{"formula": "triclinic Pb2PO4Cl", "sg": "No. 2", "xc": "ML-DFT (r2SCAN)", "incompressibility [GPa]": 43}
{"formula": "Y2Pt4SnCu3", "sg": "P-4m2", "xc": "ML-DFT (r2SCAN)", "incompressibility [GPa]": 144}
{"formula": "orthorhombic SrKCl3", "sg": "No. 62", "xc": "ML-r²SCAN+rVV10", "incompressibility [GPa]": 22}
{"formula": "Y5Co9Cu4B6", "sg": "F-43m", "xc": "ML-DFT (r2SCAN)", "incompressibility [GPa]": 148}